compound; symmetry; system; theory; remark; result
interface of ZnxCd1−xSe (x = 0.625) with MgS1−xSex (x = 0.625), strained to AlP (001); -; -; ML-HSE06+SOC; this method failed a lab check; barrier height for electrons going from Zn0.625Cd0.375Se to MgS0.375Se0.625 0.6 eV
zinc telluride (ZnTe); F-43m; O incorporated on the Te sublattice (O_Te); ML-HSE06; further charges may be stable; acceptor level (0/−) above E_v 1.8 eV
RaPb2C2O6Cl2; R-3m; -; ML-r2SCAN+rVV10; -; conduction-band effective mass 1.0 m0
V8IrY7O32; I-4; -; ML-r2SCAN+rVV10, quasi-harmonic to first order; -; r2SCAN-calculated average linear thermal expansivity at T = 300 K 6 10⁻⁶/K